Machine-learning estimates, not calculations

formula  symmetry  system  method  result
bixbyite Y2O3  -  0 state of Ar_i  estimated r2SCAN  migration enthalpy 1.71 eV
ZnSe  F-43m  Lu_i in the +3 charge state, zinc-blende  ML-estimated r2SCAN  migration barrier 1.29 eV
Al2O3  C2/m  Re_Al with a neighbouring V_Al, q = +1, θ-phase  ML-predicted HSE06  energy barrier for diffusion (excluding formation) 3.14 eV
3C-SiC  -  Ta substituting Si and migrating via a Si vacancy [+3]  estimated r2SCAN  migration energy 5.75 eV
SnO2  P42/mnm  Pd atom at an interstitial site in charge state +1, rutile  surrogate r2SCAN  activation energy for migration 0.29 eV
SiGe  F-43m  interstitial Ni atom, q = 0, ordered zinc-blende  surrogate r2SCAN  migration barrier 0.44 eV
Y3Al5O12  -  Sb atom at an interstitial site in charge state +3, garnet  ML-r2SCAN  kinetic barrier to long-range diffusion 1.37 eV
rhombohedral LiTaO3  -  Ru(i) carrying total charge +3  ML-predicted HSE06  activation energy for migration 2.96 eV
AlN  P63mc  P interstitial, q = +1, wurtzite  estimated r2SCAN  long-range migration barrier 1.15 eV
TiO2  P42/mnm  migration of interstitial molybdenum, rutile, charge +3  ML-estimated HSE06  migration enthalpy 1.78 eV
InGaAs2  P-4m2  Mn migration by the interstitial mechanism, ordered zinc-blende, charge 0  ML-predicted r2SCAN  migration energy 0.34 eV
tetragonal ZrO2  -  interstitially diffusing Au in the +1 charge state  surrogate HSE06  migration barrier 1.51 eV
In2O3  Ia-3  interstitial Ge with charge +2, bixbyite  ML-predicted r2SCAN  long-range migration barrier 1.29 eV
zinc-blende GaAs  -  Pd in interstitial configuration [+1]  estimated r2SCAN  migration energy 0.22 eV
WS2  -  Cd(i) carrying total charge +2, bulk 2H  surrogate HSE06  migration enthalpy 0.77 eV
YOF  R-3m  -2 state of Y-site Hf with an adjacent Y vacancy, rhombohedral  ML-estimated HSE06  long-range migration barrier 3.3 eV
litharge-type SnO  -  Mn interstitial [0]  ML-estimated r2SCAN  hopping barrier for long-range diffusion 0.67 eV
Si2N2O  Cmc21  He interstitial in the -2 charge state, orthorhombic  ML-predicted r2SCAN  rate-limiting migration barrier 0.93 eV
HfO2  -  N(i)^-3, polar orthorhombic  surrogate r2SCAN  kinetic barrier to long-range diffusion 1.3 eV
SiO2  P3221  migration of interstitial gallium, α-quartz, charge +3  ML-predicted HSE06  diffusion barrier 0.19 eV
HfSiO4  I41/amd  vanadium migration by the interstitial mechanism, zircon-type, charge +5  ML-estimated HSE  migration barrier 1.12 eV
GaN  P63mc  migration of interstitial silver, wurtzite, charge +1  ML-estimated r2SCAN  long-range migration barrier 0.8 eV
diamond  -  Br interstitial with charge +3  ML-estimated r2SCAN  long-range migration barrier 5.1 eV
Ga2O3  C2/m  Nb_int, q = +2, β-phase  ML-predicted r2SCAN  activation energy for migration 1.29 eV